D022 NbGa3(001) grown on orthorhombic PtO2(100) / ML-r²SCAN+rVV10 / interface dipole: -2.79 eV
fcc Pd(100) grown on tetragonal SnO2(110), coincidence cell 2 / ML-r²SCAN+rVV10 / interface dipole: -1.30 eV
C2/c YNbO4(010) on Pmn21 Cu2MgSiSe4(010) / ML-r²SCAN+rVV10 / interface dipole: -0.26 eV
P-62m CaP(10-10) on R-3c Al2O3(11-23) / ML-r²SCAN+rVV10 / interface dipole: 0.08 eV
orthorhombic AlTaO4(010) grown on cubic BeS(110) / ML-r²SCAN+rVV10 / interface dipole: -1.45 eV
tetragonal AlGaAs2(100) [zincblende (110)] grown on tetragonal LaOF(001) / ML-r²SCAN+rVV10 / interface dipole: 1.15 eV
hexagonal Ti2AlC(0001) grown on 4H SiC(0001)B, coincidence cell 2 / ML-r²SCAN+rVV10 / interface dipole: 0.23 eV
tetragonal Nb5Se4(110) grown on kesterite Cu2ZnSnS4(100) / ML-r²SCAN+rVV10 / interface dipole: -1.39 eV
fcc Au(111) grown on cubic GaAs(111)B / ML-r²SCAN+rVV10 / interface dipole: 0.15 eV
Pm-3m PrMg(100) on Pbcn Rh2O3(100) / ML-r²SCAN+rVV10 / interface dipole: -1.85 eV
R-3m Bi2Te3(0001) on R-3c InF3(01-12) / ML-r²SCAN+rVV10 / interface dipole: -0.46 eV
cubic KMgF3(100) grown on cubic Rb2PtCl6(111) / ML-r²SCAN+rVV10 / interface dipole: 0.53 eV
tetragonal ZnGa2Te4(001) grown on hexagonal WSe2(0001) / ML-r²SCAN+rVV10 / interface dipole: 0.41 eV
I4/mcm Ta2Ni(110) on Pm-3m BaSnO3(110) / ML-r²SCAN+rVV10 / interface dipole: -0.37 eV
hexagonal La(0001) grown on trigonal ZrS2(0001) / ML-r²SCAN+rVV10 / interface dipole: -2.02 eV
trigonal CaZn2As2(10-11) grown on rhombohedral KLuS2(10-14) / ML-r²SCAN+rVV10 / interface dipole: 0.79 eV
trigonal Ge2Sb2Te5(0001) grown on monoclinic HfO2(10-1) / ML-r²SCAN+rVV10 / interface dipole: -0.28 eV
R-3m Sr2NBr(10-14) on I-42m Cu2CdSnS4(103) / ML-r²SCAN+rVV10 / interface dipole: -2.05 eV
cubic InSb(110) grown on rhombohedral RbTmS2(10-14) / ML-r²SCAN+rVV10 / interface dipole: 1.04 eV
P3221 SiO2(10-10) on Fm-3m Cs2ZrCl6(100), fit 2 / ML-r²SCAN+rVV10 / interface dipole: 2.71 eV
cubic TaIr3(100) grown on monoclinic BiSe2(10-1), coincidence cell 2 / ML-r²SCAN+rVV10 / interface dipole: -0.18 eV
P4/mmm TaRu(101) on I41/amd TiO2(101) / ML-r²SCAN+rVV10 / interface dipole: -0.46 eV
Fd-3m Gd2Sn2O7(110) on P42/mnm MgH2(110) / ML-r²SCAN+rVV10 / interface dipole: -0.76 eV
tetragonal InPS4(100) grown on hexagonal ZnO(11-20) / ML-r²SCAN+rVV10 / interface dipole: 0.09 eV
trirutile ZnSb2O6(100) grown on tetragonal InGaP2(112) [zincblende (110)] / ML-r²SCAN+rVV10 / interface dipole: 1.19 eV
orthorhombic AgCuS(110) grown on cubic CaSe(100) / ML-r²SCAN+rVV10 / interface dipole: 1.04 eV
trigonal CaSb2O6(10-12) grown on orthorhombic SrBi2Ta2O9(100), coincidence cell 2 / ML-r²SCAN+rVV10 / interface dipole: -0.65 eV
cubic RbF(100) grown on cubic InP(100) / ML-r²SCAN+rVV10 / interface dipole: -2.29 eV
Fm-3m Co2MnSi(110) on Pnma La2TiO5(100), fit 2 / ML-r²SCAN+rVV10 / interface dipole: 1.79 eV
L10 MnPt(101) grown on cubic SiGe(110) / ML-r²SCAN+rVV10 / interface dipole: 0.14 eV
P21/c La2Si2O7(011) on Fm-3m Cs2ZrCl6(100) / ML-r²SCAN+rVV10 / interface dipole: -0.26 eV
L12 NbIr3(111) grown on spinel ZnCr2O4(111) / ML-r²SCAN+rVV10 / interface dipole: 0.67 eV